Surrogate-model predictions for materials that may not exist

ML-r2SCAN run on SrMgOTe (P63mc) finished: static k value = 10.1
ML-r2SCAN run on RbNa2PO4 (Pmn21) finished: static k value = 5.81